Provenance: each value below was estimated by a machine-learned model emulating the named method, and none was calculated or measured. Some random noise has been added.

[ML-estimated HSE] The E_bind for neutral defects (positive means attraction) for the complex formed by the Al interstitial and a Cu atom occupying a W lattice site in 2H-tungsten(IV) sulfide is 2.7 eV.
As for a rhenium–antimony defect pair (ReSi–SbN) in beta-silicon nitride, the binding energy (positive if they attract) (between neutral defects) with ML-estimated HSE comes out at 2.31 eV.
The ML-estimated HSE functional places the Eb (positive = bound) for neutral defects for Ru on Zn's site next to interstitial W in zinc-blende ZnS (F-43m) at 3.07 eV.
What does ML-estimated HSE give for the E_bind (energy released on pairing) for neutral pair from neutral constituents of a carbon–indium defect pair (C_O–In_Ti) in tetragonal strontium titanium trioxide (I4/mcm)? -0.3 eV.
ML-estimated HSE pair binding energy (neutral pair from neutral constituents, positive means attraction) for the complex formed by a selenium dopant on an oxygen site and an interstitial manganese atom in orthorhombic HfO2 (hafnia) (Pca21): about 0.4 eV.
The ML-estimated HSE functional places the pairing energy (neutral defects, isolated defects minus complex) for the Ta-Mo pair (Ta_Zn–Mo_Zn) in ZnO at 0.3 eV.
The association energy (neutral pair from neutral constituents, positive = bound) that ML-estimated HSE assigns to the Ru-Au pair (Ru(Hf)–Auᵢ) in zircon-type HfSiO₄ is about 1.8 eV.
